# Output of a DFT surrogate for materials that may not exist (not simulated directly)

Calculations on the MoS2 monolayer/TiSe2 interface with ML-r2SCAN+rVV10 with HSE06 band edges (remark: this method failed a lab check) yield a ΦBn of 1.24 eV. With ML-r2SCAN+rVV10 with HSE06 band edges, we obtain for the arsenene monolayer/Pt(111) interface (remark: this method failed a lab check) a ΦBn of 0.91 eV. Calculations on the SnO monolayer/RuAl(110) interface with ML-r2SCAN+rVV10 with HSE06 band edges (remark: this method failed a lab check) yield a ΦBn of 1.87 eV. Calculations on the BiOBr monolayer/Ta(110) interface with ML-r2SCAN+rVV10 with HSE06 band edges (remark: this method failed a lab check) yield a ΦBn of -0.63 eV. With ML-r2SCAN+rVV10 with HSE06 band edges, we obtain for the PdSe2 monolayer/Pt(100) interface (remark: this method failed a lab check) a ΦBn of 0.96 eV. Calculations on monolayer SnSe2 on Mg(0001) with ML-r2SCAN+rVV10 with HSE06 band edges (remark: this method failed a lab check) yield a ΦBn of 0.09 eV. Calculations on the MoSSe monolayer (S side down)/Ta2Se interface with ML-r2SCAN+rVV10 with HSE06 band edges (remark: this method failed a lab check) yield a ΦBn of 0.12 eV. Calculations on the ZrSe2 monolayer/Re(10-10) interface with ML-r2SCAN+rVV10 with HSE06 band edges (remark: this method failed a lab check) yield a ΦBn of 0.43 eV.